Machine-learning estimates, not calculations

| Formula | Symmetry | System | Theory | Remark | Result |
|---|---|---|---|---|---|
| 4H-SiC | - | Te replacing a Si atom next to interstitial N | ML-HSE06 | shallow levels aren't counted | +2/+1 charge-state transition energy above the VBM 0.46 eV |
| α-quartz SiO2 | - | first-neighbour pair formed by the N interstitial and one N atom in place of a host O atom | ML-predicted HSE06 | shallow levels aren't counted | transition level above valence band (0/-2) 5.59 eV |
| wurtzite GaN | P63mc | La on the Ga site paired with S replacing a N atom | ML-estimated HSE06 | - | binding energy with the Fermi level at the valence band's top -0.29 eV |
| wurtzite AlN | - | nearest-neighbour pair of the Fe_Al substitutional defect and the Mn-on-Al substitution | ML-HSE06 | shallow levels aren't counted | thermodynamic charge transition level (0/-1) from the valence band 2.24 eV |
| alpha-Al2O3 | - | Mo on Al's site next to Ta on Al's site | ML-estimated HSE06 | shallow levels aren't counted | transition level above valence band (0/-1) 6.25 eV |
| rhombohedral LaAlO3 | - | nearest-neighbour configuration of Ta at a site normally held by Al and a single Fe interstitial | ML-HSE06 | - | binding energy at E_F = the valence band's top -1.19 eV |
| Si3N4 | P63/m | C(i) in charge state -2, β-phase | surrogate r2SCAN | - | energy barrier for diffusion (excluding formation) 1.01 eV |
| hafnon, HfSiO4 | - | O vacancy beside Al in place of one Hf atom | estimated HSE06 | shallow levels aren't counted | (-3/-4) level measured from the valence band maximum 7.11 eV |
| cassiterite (SnO2) | - | nearest-neighbour configuration of substitutional Zn on the Sn site and substitutional Ca on the Sn site | estimated HSE06 | shallow levels aren't counted | energy of the -3/-4 transition above the valence band top 2.61 eV |
| SnO | - | +3 state of the As interstitial, tetragonal | estimated HSE06 | - | kinetic barrier to long-range diffusion 1 eV |
| bulk 2H-MoS2 | - | first-neighbour pair formed by Na substituting for Mo and an interstitial H atom | ML-predicted HSE06 | - | Fermi-level-dependent binding energy at mid-gap 1.73 eV |
| tetragonal ZrO2 | - | N interstitial in the -1 charge state | estimated HSE06 | - | energy barrier for diffusion (excluding formation) 1.25 eV |